# ML estimates (not calculations)

compound; symmetry; theory; ionization energy [eV]
(401) NaNb₃S₈ surface; C2/m; ML-r2SCAN+rVV10; 5.99